Estimated by a model fitted to DFT

ML-predicted r2SCAN+rVV10 gives the ZnAs(001) [Pbca]/HfSe3(101) [P21/m] interface a work of separation of 0.44 J/m².

ML-predicted r2SCAN+rVV10 predicts that the SrO2(001) [I4/mmm]/GaN(10-10) [P63mc] interface has a work of separation of 0.74 J/m².

ML-predicted r2SCAN+rVV10 predicts that the Yb(111) [Fm-3m]/K2SnCl6(110) [Fm-3m] interface (remark: this method failed a lab check: work of separation) has a work of separation of 1.87 J/m².

ML-predicted r2SCAN+rVV10 gives the RuAl(100) [Pm-3m]/ZnTiO3(0001) [R-3] interface (remark: this method failed a lab check: work of separation) a work of separation of 1.83 J/m².

ML-predicted r2SCAN+rVV10 predicts that the Bi3Se4(0001) [R-3m]/PtSi(100) [Pnma] interface has a work of separation of 1.03 J/m².

ML-predicted r2SCAN+rVV10 gives the YZn(110) [Pm-3m]/Cu2O(110) [Pn-3m] interface (remark: this method failed a lab check: work of separation) a work of separation of 2.9 J/m².

ML-predicted r2SCAN+rVV10 gives the NbB2(11-20) [P6/mmm]/Ti2GaC(0001) [P63/mmc] interface a work of separation of 4.58 J/m².

ML-predicted r2SCAN+rVV10 predicts that Pm-3m SrTl(110) on Pnma SrY2O4(001) (remark: this method failed a lab check: work of separation) has a work of separation of 1 J/m².

ML-predicted r2SCAN+rVV10 gives P-3m1 NiTe2(0001) on R-3m CdCl2(0001) (remark: this method failed a lab check: work of separation) a work of separation of 0.27 J/m².

ML-predicted r2SCAN+rVV10 gives the Nb2GaC(0001) [P63/mmc]/Pd(100) [Fm-3m] interface a work of separation of 5.53 J/m².

ML-predicted r2SCAN+rVV10 gives Fd-3m HfMo2(111) on P-3m1 La2O3(0001) (remark: this method failed a lab check: work of separation) a work of separation of 1.88 J/m².

ML-predicted r2SCAN+rVV10 predicts that the CoAl(100) [Pm-3m]/Co(10-11) [P63/mmc] interface has a work of separation of 4.68 J/m².

ML-predicted r2SCAN+rVV10 gives the Y3TaO7(010) [C2221]/CaGeN2(001) [I-42d] interface a work of separation of 2.01 J/m².

ML-predicted r2SCAN+rVV10 predicts that Pbam Ru5Si3(110) on Pm-3m PrMg(110) has a work of separation of 3.64 J/m².

ML-predicted r2SCAN+rVV10 gives the PrPt2(100) [Fd-3m]/Pd4Se(100) [P-421c] interface a work of separation of 3.75 J/m².

ML-predicted r2SCAN+rVV10 gives the W2C(010) [Pbcn]/VIr3(111) [Pm-3m] interface a work of separation of 5.47 J/m².